Machine-learning estimates, not calculations

When selenium diffusing interstitially in α-quartz GeO2 (singly positive) is calculated with ML-predicted DFT-r2SCAN, the migration barrier is 0.75 eV.